Task: estimate the ML-DFT-r2SCAN result for K7Na3SnRh3F21 (space group C2/c).
Answer: hole mass 30.1 m_e

Q: What does ML-r2SCAN+rVV10 give for Rh2S2IBr (space group No. 145)?
A: The hole mass is 1.91 m_e.

Q: What does ML-r2SCAN+rVV10 give for Pb3Sr4NaS10I (space group No. 173)?
A: The hole mass is 2.30 m_e.

Task: estimate the ML-r2SCAN+rVV10 result for Ge2ThBr8 (space group No. 12).
Answer: hole mass 1.67 m_e

Q: What does ML-r2SCAN+rVV10 give for K4Si2AuBrO5 (space group No. 107)?
A: The hole mass is 2.49 m_e.

Task: estimate the ML-DFT-r2SCAN result for Ca2LiIO6 (space group No. 14).
Answer: hole mass 5.3 m_e

Task: estimate the ML-DFT-r2SCAN result for PtHoF7 (space group No. 14).
Answer: hole mass 9.8 m_e

Task: estimate the ML-DFT-r2SCAN result for LuRbSb2O7 (space group No. 46).
Answer: hole mass 3.15 m_e

Q: What does ML-DFT-r2SCAN give for CsY3F10 (space group Fm-3m)?
A: The hole mass is 8.9 m_e.

Task: estimate the ML-r2SCAN+rVV10 result for H27C21N11 (space group No. 216).
Answer: hole mass 8.8 m_e

Q: What does ML-r2SCAN+rVV10 give for HfGaInI6 (space group No. 149)?
A: The hole mass is 0.63 m_e.

Task: estimate the ML-r2SCAN+rVV10 result for rock-salt TlI.
Answer: hole mass 0.39 m_e

Q: What does ML-r2SCAN+U give for KCo3Zr2O10H2 (space group No. 166)?
A: The hole mass is 5.5 m_e.

Task: estimate the ML-DFT-r2SCAN result for Li6SiGe2N6 (space group No. 164).
Answer: hole mass 1.46 m_e

Task: estimate the ML-DFT-r2SCAN result for Rb2Sb4H7F7 (space group No. 14).
Answer: hole mass 1.32 m_e

Q: What does ML-r2SCAN+rVV10 give for Hg2LiCs9I3Br11 (space group No. 2)?
A: The hole mass is 8.4 m_e.

Task: estimate the ML-DFT-r2SCAN result for KYbC2O6 (space group No. 26).
Answer: hole mass 4.7 m_e

Q: What does ML-r2SCAN+rVV10 give for Ag3AlP2 (space group Ibam)?
A: The hole mass is 0.40 m_e.

Q: What does ML-DFT-r2SCAN give for RhInFr2F8 (space group No. 4)?
A: The hole mass is 29.3 m_e.

Q: What does ML-DFT-r2SCAN give for Bi8Zn4SrBa7 (space group No. 4)?
A: The hole mass is 0.43 m_e.

Task: estimate the ML-r2SCAN+rVV10 result for InKFr2Cl6 (space group No. 15).
Answer: hole mass 6.0 m_e

Q: What does ML-r2SCAN+rVV10 give for C3H10BF4N (space group No. 11)?
A: The hole mass is 11.4 m_e.

Q: What does ML-DFT-r2SCAN give for CrLa2O2S2 (space group No. 2)?
A: The hole mass is 5.4 m_e.

Q: What does ML-r2SCAN+rVV10 give for TeS2 (space group P1)?
A: The hole mass is 0.82 m_e.